A fitted model's guesses (not simulated directly):

Calculations on the amorphous SiO2/HfO2 interface modified by an oxide layer of 75 at.% Ge and 25 at.% Ga on a cation basis with ML-r2SCAN (remark: a learned potential made the glass; this method failed a lab check; the HfO2 is largely crystalline) yield a change in threshold voltage of -0.01 V.